These calculated values have been blurred a little, so none is exact

Compound  Space group  Case  Functional  Remark  Binding energy (positive if they attract) (Cl_C(+3) + v_C(+2) → Cl_C–v_C(+5)) [eV]
4H-SiC  P63mc  Cl on C's site next to a vacancy of C  approximate HSE06  Cl_C–v_C(+5) may not be converged  -1.82